Estimated by a model fitted to DFT

ML-predicted r2SCAN+rVV10 predicts that mercuric fluoride (110) on an orthorhombic calcium stannate (010) substrate has a work of separation of 1.71 J/m².
ML-predicted r2SCAN+rVV10 predicts that HoRh (110) on a ruthenium aluminide (110) substrate has a work of separation of 3.56 J/m².
ML-predicted r2SCAN+rVV10 gives Pnma LaLuO3(111) on R-3m RbTbSe2(10-14) a work of separation of 0.98 J/m².
ML-predicted r2SCAN+rVV10 gives copper (100) on a monoclinic bismuth vanadate (010) substrate (remark: this method failed a lab check: work of separation) a work of separation of 1.23 J/m².
ML-predicted r2SCAN+rVV10 gives copper antimony disulfide (001) on a tin monoxide (001) substrate a work of separation of 0.38 J/m².
ML-predicted r2SCAN+rVV10 predicts that Pm-3m LaSn3(100) on P63/mmc Re(0001) has a work of separation of 2.93 J/m².
ML-predicted r2SCAN+rVV10 predicts that SrAg$_5$ (10-10) on a cobalt(II) oxide (100) substrate (remark: this method failed a lab check: work of separation) has a work of separation of 0.92 J/m².
ML-predicted r2SCAN+rVV10 predicts that Nb$_3$Si$_2$ (100) on a praseodymium dihydride (111) substrate has a work of separation of 2.22 J/m².
ML-predicted r2SCAN+rVV10 gives digallium pentatelluride (121) on a strontium disulfide (001) substrate a work of separation of 0.51 J/m².
ML-predicted r2SCAN+rVV10 predicts that tungsten diboride (10-12) on a titanium nitride (100) substrate has a work of separation of 2.6 J/m².
ML-predicted r2SCAN+rVV10 gives the barium (110)/zinc blende-type boron nitride (110) interface (remark: this method failed its lab check) a work of separation of 1.34 J/m².
ML-predicted r2SCAN+rVV10 predicts that Sb(0001) on TiO2-ended BaTiO3(001) (cubic perovskite structure) (remark: this method failed a lab check: a work of adhesion's change between two substrates) has a work of separation of 0.39 J/m².
ML-predicted r2SCAN+rVV10 gives copper tantalum sulfide (110) on a lead selenide (110) substrate a work of separation of 0.75 J/m².
ML-predicted r2SCAN+rVV10 gives Immm RbO(011) on Cmcm CaPtO3(001) a work of separation of 0.81 J/m².
ML-predicted r2SCAN+rVV10 gives BaAg$_5$ (10-10) on a niobium diselenide (0001) substrate a work of separation of 1.6 J/m².
ML-predicted r2SCAN+rVV10 predicts that Fm-3m KCl(100) on P42/mnm MgF2(100) has a work of separation of 0.27 J/m².
ML-predicted r2SCAN+rVV10 gives copper disulfide (110) on an orthorhombic strontium zirconate (001) substrate (remark: this method failed a lab check: work of separation) a work of separation of 1.27 J/m².
ML-predicted r2SCAN+rVV10 predicts that silver (111) on a thorium(IV) phosphide (110) substrate (remark: this method failed a lab check: work of separation) has a work of separation of 1.47 J/m².
ML-predicted r2SCAN+rVV10 gives molybdenum digermanide (100) on a lithium (110) substrate a work of separation of 2.08 J/m².
ML-predicted r2SCAN+rVV10 gives R-3m Bi(0001) on Fm-3m RbF(100) (remark: this method failed a lab check: work of separation) a work of separation of 0.19 J/m².
ML-predicted r2SCAN+rVV10 gives ScRh$_3$ (100) on a V$_3$Sn (100) substrate a work of separation of 5.26 J/m².
ML-predicted r2SCAN+rVV10 predicts that hexagonal cadmium sulfide (10-10) on a RbLuSe$_2$ (11-20) substrate has a work of separation of 0.66 J/m².
ML-predicted r2SCAN+rVV10 gives ZrRu (100) on a hafnium (10-10) substrate a work of separation of 5.33 J/m².
ML-predicted r2SCAN+rVV10 gives niobium disilicide (10-10) on a dinickel boride (101) substrate a work of separation of 4.71 J/m².